Estimates, from a fitted model

# ML-estimated heat of formation [eV/at.]; ML-estimated Debye temperature [K]
orthorhombic SrLaI$_3$ (Pnma, orthorhombic) -1.7, 132
BaIr5 -0.07, 240
Al$_2$SiO$_4$Cl$_2$ -2.9, 517
CaSr3Br8 -2.4, 173
SnNi$_2$ -0.23, 309
Mo3S7Br4 -0.62, 165
LaEu3I6Br3 -2.0, 137
MnSnSe3 -0.59, 189
Li$_2$C$_2$H$_2$O$_5$ -1.6, 428
Ta6BN11 -1.0, 457
SbIr$_2$ -0.07, 232
HfSeO$_4$ -2.4, 300
CuSeO4 -0.8, 341
Zr$_2$Cr -0.04, 252
Sr$_3$P$_2$ -1.2, 264
W$_3$Ge 0.00, 411
K$_2$MnO$_3$ -1.9, 354
Pm-3m Mg3NH3 -0.47, 715
orthorhombic MgGa$_2$Te$_4$ (Imma, orthorhombic) -0.62, 192
Rb$_4$HgI$_6$ -1.3, 92.9
orthorhombic MgSn (Pbca, orthorhombic) -0.19, 235
Mo2FeNi -0.04, 410
As3O4F -1.5, 241
R-3m CaGeN2 -0.8, 519